terbium chromate(V) (TbCrO<sub>4</sub>) in I4<sub>1</sub>22 was studied in ML-r2SCAN+U and HSE06, where its static dielectric constant equals 12.9.
Within ML-r2SCAN+U+rVV10 and HSE06, Co(HSO<sub>3</sub>)<sub>2</sub>·2H<sub>2</sub>O in P2<sub>1</sub>/c is found to have a static dielectric constant of 5.19.
Within ML-r2SCAN+U+rVV10 and HSE06, AlSiF<sub>6</sub>·4H<sub>2</sub>O in P2<sub>1</sub>/c is found to have a static dielectric constant of 4.58.
CdBe<sub>4</sub>TeO<sub>8</sub> in P2<sub>1</sub>/c was studied in ML-HSE06, where its static dielectric constant equals 9.2.
Within ML-r²SCAN, Ag<sub>2</sub>K<sub>8</sub>TeS<sub>7</sub>Br<sub>14</sub> in P4/mnc is found to have a static dielectric constant of 9.0.
Within ML-r²SCAN, BaGa2(As2O7)2 in C2/c is found to have a static dielectric constant of 9.4.
SnFe<sub>3</sub>Rb<sub>8</sub>O<sub>8</sub> in P-1 was studied in ML-r2SCANh, where its static dielectric constant equals 9.6.
Within ML-r2SCAN+U and HSE06, Ti<sub>3</sub>O<sub>8</sub>S in P1 is found to have a static dielectric constant of 19.7.
Within ML-r²SCAN, Ba<sub>2</sub>Rb<sub>4</sub>KAsAt<sub>6</sub> in C2/c is found to have a static dielectric constant of 8.2.
CrAsSe in C222<sub>1</sub> was studied in ML-r2SCAN and HSE06, where its static dielectric constant equals 16.3.
Within ML-r2SCAN+U and HSE06, Ni<sub>2</sub>ZnMn<sub>3</sub>La<sub>6</sub>O<sub>18</sub> in P2<sub>1</sub> is found to have a static dielectric constant of 24.2.
Within ML-HSE06, C<sub>9</sub>H<sub>10</sub>NO<sub>12</sub>Pr in P-1 is found to have a static dielectric constant of 5.36.
CaAl2O4 in R-3 was studied in ML-r2SCAN0, where its static dielectric constant equals 6.33.
GaCsP<sub>2</sub> in P2<sub>1</sub>2<sub>1</sub>2<sub>1</sub> was studied in ML-r²SCAN, where its static dielectric constant equals 10.9.
PaSrSbO<sub>6</sub> in P312 was studied in ML-r²SCAN, where its static dielectric constant equals 12.5.
W<sub>2</sub>La<sub>3</sub>O<sub>10</sub> in P1 was studied in ML-r2SCAN+U and HSE06, where its static dielectric constant equals 26.4.